ML estimates for materials that may not exist (not calculations).

Calculations on CaNiH3BAs2O10 [C2/c] with ML-r2SCAN+U yield a Young's modulus of 116 GPa.

With ML-r²SCAN, we obtain for cubic Ag₃CuS₂ [I4₁32] an IR intensity of the most intense mode of 445 km/mol.

With ML-r²SCAN, we obtain for CaPd3PtB [P6/mmm] a speed of sound (longitudinal) of 4.68 km s⁻¹.

Calculations on nitrogen at the selenium position (NSe) in rhombohedral GaSe [R3m] with ML-r2SCAN+rVV10 with HSE06 band edges (remark: further charges may be stable) yield a (0/−) acceptor level below the conduction band of 1.69 eV.

With ML-r2SCAN+rVV10, we obtain for tetragonal Rb₂ThBr₅Cl [I4mm] a highest LO phonon frequency at Γ of 280 cm⁻¹.

With ML-r²SCAN, we obtain for orthorhombic Ba₆Au₅ [Immm] an rms band velocity at the Fermi level of 3.89 ×10⁵ m/s.

Calculations on monoclinic CaYC [C2/m] with ML-r²SCAN yield a Young's modulus of 45.0 GPa.

With ML-r²SCAN, we obtain for Y5CuSb3 [P63/mcm] a F_vib(100 K) of 15.6 meV atom⁻¹.

With ML-r2SCANh, we obtain for tetragonal NdAgSe₂ [P4̄2₁m] an atomic volume of 26.4 Å3/atom.

With ML-r2SCAN+rVV10, we obtain for Fe₃Si(110) [Fm3̄m] on an AlPO₄(101̄0) [P3₁21] substrate a shortest nearest-neighbor distance across the interface of 1.94 Å.

With ML-r²SCAN, we obtain for monoclinic BeCd₆Hg₃S₁₀ [Cm] a n of 2.54.

With ML-r2SCAN+rVV10, we obtain for triclinic Na₃Nb₈Br₂₁O₁₁ [P1̄] a largest gap in the vibrational density of states (VDOS) of 129 cm⁻¹.